Neural-network predictions for known or invented materials

We ran ML-r2SCAN meta-GGA on the neutral V_La defect in CaLaPtGe₂ in C2/m (La-rich chemical potentials) and found that its formation energy is 4.56 eV.

We ran ML-r2SCAN meta-GGA on the neutral V_Al defect in Zr₂Au₆Al in Fmmm (Al-rich chemical potentials) and found that its formation energy is 1.26 eV.